Compound, Symmetry, System, Functional, OH adsorption energy using the regularized-restored SCAN (r²SCAN) functional [eV]
Y4Ni2InGe4, C2/m, (20-1) surface, ML-DFT (r2SCAN), -1.86